Machine-learning estimates, not calculations

With estimated r2SCAN+rVV10, we obtain for Pm-3m nickel monoaluminide (111)/Fm-3m lithium telluride (111) (remark: this method failed a lab check: work of separation) a work of separation of 1.01 J/m².

With estimated r2SCAN+rVV10, we obtain for Ibam Ti<sub>6</sub>Ge<sub>5</sub>(011)/P6<sub>3</sub>/mmc neodymium(0001) a work of separation of 2.42 J/m².

Calculations on P6<sub>3</sub>/mmc praseodymium(0001)/C2/c Ba<sub>2</sub>ZnO<sub>3</sub>(001) with estimated r2SCAN+rVV10 (remark: this method failed a lab check: work of separation) yield a work of separation of 1.17 J/m².

With estimated r2SCAN+rVV10, we obtain for Im-3m tungsten(110)/F-43m indium arsenide (100) (remark: this method failed a lab check: work of separation) a work of separation of 2.82 J/m².

With estimated r2SCAN+rVV10, we obtain for C2/m CuAl(10-1)/R-3m RbTmS<sub>2</sub>(10-11) (remark: this method failed a lab check: work of separation) a work of separation of 0.92 J/m².

Calculations on P6<sub>4</sub>22 tantalum disilicide (10-11)/Pbcn dimolybdenum carbide (010) with estimated r2SCAN+rVV10 yield a work of separation of 4.16 J/m².

With estimated r2SCAN+rVV10, we obtain for P63/mmc Ti(0001) on P6/mmm ScB2(11-20) a work of separation of 4.35 J/m².

Calculations on Im-3m molybdenum(110)/Pm-3m PaIr<sub>3</sub>(100) with estimated r2SCAN+rVV10 yield a work of separation of 5.4 J/m².